Estimated by a model fitted to DFT

- P42/mnm MgF2(110) on P-4m2 InGaSb2(112) [zincblende (110)]: ML-estimated r2SCAN+rVV10 interfacial work of separation 0.51 J m⁻²
- V(100)/NbRuSb(100) junction: ML-estimated r2SCAN+rVV10 (remark: this method failed a lab check: work of separation) interfacial work of separation 3.41 J m⁻²